# Machine-learning estimates for possibly hypothetical materials

Compound  Space group  Method  Estimated E$_{gap}$ [eV]
orthorhombic CaYPtCu  Amm2  ML-r2SCAN  0.00